Machine-learning estimates, not calculations

{"formula": "monoclinic HfO2", "case": "one Sn atom in place of a host Hf atom paired with a single Cd atom replacing Hf at nearest-neighbour distance", "xc": "estimated HSE06", "binding energy (positive if they attract) (Cd_Hf(0) + Sn_Hf(0) → Cd_Hf–Sn_Hf(0)) [eV]": 0.21}
{"formula": "θ-Al2O3", "sg": "C2/m", "case": "I on O's site next to Zr on Al's site", "xc": "surrogate HSE06", "binding energy (positive if they attract) (between neutral defects) [eV]": 2.07}